Estimates for ideal, clean interfaces

Ta₃B₂(111)/Os(101̄0) stack | ML-predicted r2SCAN+rVV10 | work of separation (WoS) 6.6 J m⁻²
Pm-3m LaPb3(110) on P3121 Te(10-10) | ML-predicted r2SCAN+rVV10 (remark: this method failed a lab check: work of separation) | work of separation (WoS) 1.27 J m⁻²
Th(100)/YSe(100) stack | ML-predicted r2SCAN+rVV10 | work of separation (WoS) 1.29 J m⁻²
SrSn(010)/TiGa₃(101) stack | ML-predicted r2SCAN+rVV10 | work of separation (WoS) 1.24 J m⁻²
Cmcm YGe(010) on P63/mmc ZrNi3(10-10) | ML-predicted r2SCAN+rVV10 | work of separation (WoS) 3.24 J m⁻²
SbI₃(0001)/cubic ZnS(111)A stack | ML-predicted r2SCAN+rVV10 | work of separation (WoS) 0.5 J m⁻²
ZrCl₂(0001)/SiO₂(101) (P4₁2₁2) stack | ML-predicted r2SCAN+rVV10 | work of separation (WoS) 0.36 J m⁻²
BaZnO₂(011̄2)/InGaO₃(112̄0) stack | ML-predicted r2SCAN+rVV10 | work of separation (WoS) 1.78 J m⁻²
PbClF(001)/Ba₂BiSbO₆(011̄2) stack | ML-predicted r2SCAN+rVV10 | work of separation (WoS) 0.52 J m⁻²
NbAs(001)/Mo₂GaC(0001) stack | ML-predicted r2SCAN+rVV10 | work of separation (WoS) 4.98 J m⁻²
HfRu(100)/Pd(111) stack | ML-predicted r2SCAN+rVV10 | work of separation (WoS) 5.54 J m⁻²
Cmcm NiB(111) on C2/m ZnV2O6(001) | ML-predicted r2SCAN+rVV10 (remark: this method failed a lab check: work of separation) | work of separation (WoS) 0.87 J m⁻²
PbS(111)/GaSe(0001) (P6₃/mmc) stack | ML-predicted r2SCAN+rVV10 | work of separation (WoS) 0.2 J m⁻²
P-3m1 ZrTe2(0001) on Ibam SiS2(100) | ML-predicted r2SCAN+rVV10 (remark: this method failed a lab check: work of separation) | work of separation (WoS) 0.17 J m⁻²
Ni₂B(101)/Li(100) stack | ML-predicted r2SCAN+rVV10 | work of separation (WoS) 2.72 J m⁻²
F-43m BeSe(110) on Fm-3m K2SnCl6(110) | ML-predicted r2SCAN+rVV10 | work of separation (WoS) 0.33 J m⁻²
ZrMo₂(111)/TiIr₃(111) stack | ML-predicted r2SCAN+rVV10 | work of separation (WoS) 5.87 J m⁻²
CrB(021)/Cu(110) stack | ML-predicted r2SCAN+rVV10 | work of separation (WoS) 4.82 J m⁻²
SbI₃(101̄1)/cubic BN(100) stack | ML-predicted r2SCAN+rVV10 | work of separation (WoS) 0.51 J m⁻²
ThN(100)/NdSe(100) stack | ML-predicted r2SCAN+rVV10 | work of separation (WoS) 1.19 J m⁻²
I41/amd Mo2N(001) on Pm-3m TiTc(110) | ML-predicted r2SCAN+rVV10 | work of separation (WoS) 4.28 J m⁻²
CaHBr(001)/RbN₃(112) stack | ML-predicted r2SCAN+rVV10 | work of separation (WoS) 0.18 J m⁻²
Sb₂AsS₂(201̄)/GaTe(201̄) stack | ML-predicted r2SCAN+rVV10 | work of separation (WoS) 0.31 J m⁻²
IrO₂(101)/HfRu(111) stack | ML-predicted r2SCAN+rVV10 | work of separation (WoS) 4.07 J m⁻²
F-43m AgI(100) on Pm-3m PbTiO3(110) | ML-predicted r2SCAN+rVV10 | work of separation (WoS) 0.37 J m⁻²
CdSnAs₂(110)/CaCl₂(110) stack | ML-predicted r2SCAN+rVV10 | work of separation (WoS) 0.32 J m⁻²
Ir(111)/YPt₂(110) stack | ML-predicted r2SCAN+rVV10 | work of separation (WoS) 3.91 J m⁻²
MgO(100)/CuRhO₂(011̄2) stack | ML-predicted r2SCAN+rVV10 | work of separation (WoS) 2.08 J m⁻²
CaTe(100)/Ca₄As₂O(001) stack | ML-predicted r2SCAN+rVV10 | work of separation (WoS) 1.06 J m⁻²
SmRh(110)/hexagonal CdSe(112̄0) stack | ML-predicted r2SCAN+rVV10 (remark: this method failed a lab check: work of separation) | work of separation (WoS) 1.48 J m⁻²
I4/mmm Ba2PbO4(110) on R-3m RbTmO2(0001) | ML-predicted r2SCAN+rVV10 | work of separation (WoS) 0.37 J m⁻²
interface between Ni(111) and N-terminated ε-Fe2N-structured Ta₂N(0001) | ML-predicted r2SCAN+rVV10 (remark: this method has passed no lab check, and failed one on pairs that react) | interfacial cleavage energy 3.09 J m⁻²